Learned estimates of DFT results for possibly hypothetical materials (not calculations).

compound & space group & system & theory & remark & result \\
\hline
Fr6Na3V3Cr2Cl22 & Fm-3m & - & ML-r2SCAN+U+rVV10 & - & hole effective mass 11.9 m_e \\
In₀.₈₇₅Ga₀.₁₂₅As₀.₁₂₅P₀.₈₇₅/Ga₀.₄₃₇₅Al₀.₅₆₂₅Sb heterojunction, coherently strained to (001)-oriented In₀.₂₅Al₀.₇₅As & - & - & ML-HSE06 + spin-orbit coupling & this method failed a lab check & valence band offset of In₀.₈₇₅Ga₀.₁₂₅As₀.₁₂₅P₀.₈₇₅ with respect to Al₀.₅₆₂₅Ga₀.₄₃₇₅Sb -1.08 eV \\
KS₃SiTl & C2/m & - & ML-DFT-HSE06 & - & predicted band gap Eg 3.09 eV \\
B₂₁Bi₃Li₇NaO₄₀ & P1 & - & ML-GW (G0W0@r2SCAN) & - & predicted band gap Eg 6.50 eV \\
Cl₄In₂O & P2₁/m & - & ML-r2SCAN+U+rVV10 & - & predicted band gap Eg 3.05 eV \\
CaYAgTe2Se & Cmcm & - & ML-r2SCAN+rVV10 & without LO-TO splitting & ω_max(Γ) 186 cm^-1 \\
NaSr2(N3)5 & P2/c & - & ML-DFT-r2SCAN & - & average electron effective mass 1.90 m_e \\
In2GaAlO6 & Cm & (010) surface & ML-DFT-r2SCAN & - & ionization energy 6.56 eV \\
Sr₀.₅Ba₀.₅HfO₃/CaTi₀.₇₅Sn₀.₂₅O₃ heterojunction, coherently strained to (001)-oriented KTaO₃ & - & - & an ML model of a dielectric-dependent hybrid + spin-orbit coupling & this method failed a lab check & conduction band offset of CaSn₀.₂₅Ti₀.₇₅O₃ with respect to Ba₀.₅Sr₀.₅HfO₃ -1.63 eV \\
Cu₃N & Iba2 & - & ML-DFT-r2SCAN & - & intrinsic resistivity at 300 K 33.6 μΩ-cm \\
AgMg(110) on YVO₄(110) (zircon structure) & - & - & ML-r2SCAN+rVV10 with HSE06 band edges & - & n-type Schottky barrier 0.29 eV \\
PbTiO₃/PbSn₀.₇₅Zr₀.₂₅O₃ heterojunction, coherently strained to (001)-oriented LaAl₀.₂₅In₀.₇₅O₃ & - & - & an ML model of a dielectric-dependent hybrid + spin-orbit coupling & this method failed a lab check & conduction band offset of PbZr₀.₂₅Sn₀.₇₅O₃ with respect to PbTiO₃ 0.74 eV \\
C₂O₄Sn & Fd3̄m & - & ML-PBEsol+U & without LO-TO splitting & ω_max(Γ) 1720 cm^-1 \\
a-Sb₀.₅₈Te₀.₂₈Ge₀.₁₄ & - & - & ML-DFT-HSE06 & a learned potential made the glass & predicted electronic band gap ignoring tail states 1.16 eV \\
amorphous B oxynitride with 24% N & - & - & ML-r2SCAN+rVV10 & a learned potential made the glass & formation energy -2.10 eV per atom \\
β-In₀.₅Al₁.₅O₃/β-Al₀.₂₅In₀.₂₅Ga₁.₅O₃ heterojunction, coherently strained to (001)-oriented β-Al₀.₅Ga₁.₅O₃ & - & - & an ML model of a dielectric-dependent hybrid + spin-orbit coupling & this method failed a lab check & valence band offset of β-Al₁.₅In₀.₅O₃ with respect to β-Al₀.₂₅In₀.₂₅Ga₁.₅O₃ -0.26 eV \\
Ba₆LaP₉Sb₈ & P4̄n2 & at 300 K & ML-DFT-r2SCAN & - & κL (isotopically pure) 0.72 W/(m K) \\
amorphous SiO2/HfO2 with an oxide layer of 50% Sr and 50% Th & - & - & ML-DFT-r2SCAN & a learned potential made the glass; this method failed a lab check; the HfO2 is largely crystalline & Vth change -0.797 V \\
Sc2GaAlO6 & P21/c & - & ML-DFT-r2SCAN & - & enthalpy of formation -3.26 eV per atom \\
crystalline TaTi gate electrode on amorphous HfO₂, with 7 O/nm² at the interface & - & - & ML-DFT-r2SCAN & a learned potential made the glass & work of separation W_sep without relaxation 3.05 J/m² \\
a-Te₀.₇₂Si₀.₂₈ & - & - & ML-DFT-HSE06 & a learned potential made the glass & predicted electronic band gap ignoring tail states 1.74 eV \\
amorphous In79Zn12As9 oxide & - & - & ML-DFT-r2SCAN & a learned potential made the glass & low-frequency dielectric constant 15.4 \\
DyLiO₅Sr₂ & Ima2 & - & ML-r2SCAN+U & - & shear elastic modulus 50 GPa \\
Ag₇CuTa₂₄Ti₈(001) surface & P4mm & - & ML-RPBE & - & adsorption energy of CH₃ calculated with the RPBE functional 0.72 eV \\
MgZnAl3 & I4mm & - & ML-DFT-r2SCAN & - & bulk modulus 71 GPa \\
RbAu3La4 & P4/mmm & (112) surface & ML-DFT-r2SCAN & - & specific surface energy 0.57 J/m² \\
V(110) on Ta2C(01−11) (anti-CdI2 structure) & - & - & ML-r2SCAN+rVV10 & this method failed a lab check & ideal work of separation (W_sep) 4.73 J/m² \\
crystalline Hf3AlC4 on amorphous HfSiO4 with 2 O/nm² between them & - & - & ML-DFT-r2SCAN & a learned potential made the glass; this method failed a lab check & EWF 3.81 eV \\
molybdenum containing dissolved chromium at 750 kelvin & - & - & ML-DFT-r2SCAN & - & grain-boundary segregation free energy ΔG_seg -0.38 eV \\
a-Ti₀.₄₇Nb₀.₄Lu₀.₁₃Ox & - & - & ML-r2SCAN with HSE06's shift & a learned potential made the glass; this method failed a lab check & predicted optical band gap (Tauc) 4.14 eV \\
Ca6Te3Se2S & P4/mmm & (111) surface & ML-r2SCAN+rVV10 & - & specific surface energy 0.59 J/m² \\
Au₈Ca₈Cr₃Ga₂₁(101) surface & I4mm & - & ML-RPBE & - & nitrogen adsorption energy calculated with the RPBE functional -0.28 eV \\